A fitted model's guesses for materials that may not exist (not simulated directly).

rhombohedral Cd6Si6Hg2Sb6Te11 in R-3, no. 148, Pt replacing Sb
functional: ML-r²SCAN+rVV10 with HSE06 band edges
remark: further charges may be stable
(0/-) CTL below the CBM: 0.66 eV

monoclinic Na2ZnGeTe3S in Cm, no. 8
functional: ML-r²SCAN+rVV10
lattice vibrational free energy at 600 K: -204 meV per atom